ML-r²SCAN shifted to the HSE06 gap + SOC predicts that CsRbPtH2 (space group R3m) has an α_dir(589 nm) of 0 per μm. ML-r²SCAN shifted to the HSE06 gap gives rhombohedral Tl6TeO6 (space group R-3, No. 148) an α_dir(589 nm) of 0 per μm. ML-r²SCAN shifted to the HSE06 gap predicts that monoclinic Na2Sr3F8 (space group C2/m, No. 12) has an α_dir(589 nm) of 0 per μm. ML-r²SCAN+rVV10 shifted to the HSE06 gap gives Pd2SeBr2 (space group I41/amd) an α_dir(589 nm) of 0 per μm. ML-r²SCAN+U shifted to the HSE06 gap gives monoclinic SnNi3(As2O7)2 (space group P2_1/c, No. 14) an α_dir(589 nm) of 0 per μm. ML-r²SCAN+rVV10 shifted to the HSE06 gap gives monoclinic K3Nd3P4S16 (space group C2/c, No. 15) an α_dir(589 nm) of 0 per μm. ML-r²SCAN shifted to the HSE06 gap predicts that orthorhombic Mn2ZnSe2Te (space group Cmc2_1, No. 36) has an α_dir(589 nm) of 0 per μm. ML-r²SCAN+U shifted to the HSE06 gap predicts that monoclinic MgCrP2O7 (space group P2_1/c, No. 14) has an α_dir(589 nm) of 0 per μm. ML-r²SCAN shifted to the HSE06 gap gives Ba3SrF8 (space group I4/mmm) an α_dir(589 nm) of 0 per μm. ML-r²SCAN shifted to the HSE06 gap + SOC predicts that orthorhombic LiAgBr2 (space group Ama2, No. 40) has an α_dir(589 nm) of 0 per μm. ML-r²SCAN+rVV10 shifted to the HSE06 gap gives monoclinic CsFeSeO (space group C2/m, No. 12) an α_dir(589 nm) of 0 per μm. ML-r²SCAN shifted to the HSE06 gap predicts that hexagonal CeBe3P3 (space group P6_3/mmc, No. 194) has an α_dir(589 nm) of 14 per μm. ML-r²SCAN shifted to the HSE06 gap + SOC gives monoclinic Hg3Se2Cl2 (space group C2/m, No. 12) an α_dir(589 nm) of 0 per μm. ML-r²SCAN+U+rVV10 shifted to the HSE06 gap gives monoclinic CdAl2H6Br2 (space group C2/m, No. 12) an α_dir(589 nm) of 0 per μm. ML-r²SCAN+rVV10 shifted to the HSE06 gap predicts that triclinic Ba2Ti2Tl2PdO10 (space group P-1, No. 2) has an α_dir(589 nm) of 0 per μm. ML-r²SCAN+U shifted to the HSE06 gap predicts that monoclinic TlMoF4 (space group P2_1/c, No. 14) has an α_dir(589 nm) of 0 per μm.